{"formula": "Cmcm SnSe (111)/P-4m2 AlInP2 (100) [zincblende (110)] heterointerface", "xc": "ML-r2SCAN+rVV10 with HSE06 band edges", "valence-band edge of the film above that of the substrate [eV]": 0.8}